These calculated values have been blurred a little, so none is exact

Ag, Ag-site Nb with an adjacent Ag vacancy, fcc / approximate r2SCAN / energy barrier for diffusion (excluding formation) (in all three dimensions) 1.06 eV